Rough figures, taken from calculations and perturbed at random.

For migration of the In_Hf–V_Hf pair in polar orthorhombic HfO2 (Pca21, No. 29, charge state -5) (remark: The guest and the vacancy have formal charges of one sign, so they may repel, and be kept together only by the definition; The r2SCAN search in 96 sites also met a path whose top is at only about 2.2 eV), we find the approximate DFT (r2SCAN) migration barrier (within the (0 1 0) plane) to be 3.02 eV.
For the binding energy (positive if they attract) (Al_Ti(-1) + Mg_Ti(+1) → Al_Ti–Mg_Ti(0)) of an Al–Mg defect pair (AlTi–MgTi) in anatase (TiO2) (remark: the host may rearrange around Al_Ti–Mg_Ti(0); the host may rearrange around Mg_Ti(+1)), approximate hybrid DFT (HSE06) yields about 1.63 eV.
Q: What is the approximate HSE06 with spin–orbit coupling electron barrier from the first layer into the second for AlAs0.125Sb0.875/Al0.125Ga0.875Sb on GaSb(001)? A: about -0.3 eV.
Method: approximate DFT (r2SCAN); property: segregation energy (from the interior of Ge); structure: Sb incorporated on Ge or Si sites at the boundary between the Ge layer and the underlying Si(110) (1.59×10¹⁴ atoms/cm²); value: about 0.00 eV.
Within approximate r2SCAN+rVV10 with HSE06 band edges, the electron barrier from the lower sheet into the upper for GeBi2Te4 on SnS comes to -1.12 eV.
Within approximate r2SCAN+rVV10 with HSE06 band edges, the hole barrier from the lower sheet into the upper for the In2Se3-tet/PtS2 vdW heterojunction (remark: this method failed a lab check: barrier for holes) comes to about -1.45 eV.
For an Al–Sn defect pair (AlGa–SnGa) in GaN, the approximate hybrid DFT (HSE06) binding energy (positive if they attract) (between neutral defects) is 0.24 eV.
When Bi incorporated on Ge or Si sites at the boundary between the Si0.5Ge0.5 layer and the underlying Si(111) (1.95×10¹⁴ atoms/cm²) (remark: the alloy is an ordered stand-in) is treated with approximate DFT (r2SCAN), the partition energy (inside Si0.5Ge0.5 less inside Si) is 0.05 eV.
Entry for Al on C's site next to O on C's site in C (Fd-3m): approximate hybrid DFT (HSE06) transition level below conduction band (-1/-2) = about 0.65 eV.
[approximate hybrid DFT (HSE06)] The metastable transition level above valence band (0/-1) for an O–O defect pair (OP–OP) in GaP (remark: the host may rearrange around O_P–O_P(0)) is about 2.13 eV.
This section concerns Ti migration by the interstitial mechanism in InP (F-43m, zinc-blende, charge +4), whose migration barrier (in all three dimensions) in approximate DFT (r2SCAN) is about 2.4 eV.
Approximate hybrid DFT (HSE06) predicts the transition level below conduction band (+1/0) for a Si–Si defect pair (SiGa–SiGa) in GaP to be about 0.29 eV.
For Fm-3m NiO(100) on Pnnm RuP2(101), the conduction offset (film less substrate) expected from approximate r2SCAN+rVV10 with HSE06 band edges is about 2.15 eV.
The table lists the approximate r2SCAN+rVV10 with HSE06 band edges hole barrier from the lower sheet into the upper for the MoSeS/WSeS vdW heterojunction (remark: this method failed a lab check: barrier for holes) as 0.4 eV.
If approximate HSE06 with spin–orbit coupling is used for P substituting for Si in plane 1 (site 1, 4 Si neighbors) at the a-Ti0.33Si0.67/Si interface, sample 3, the resulting segregation energy from the bulk is -0.7 eV.
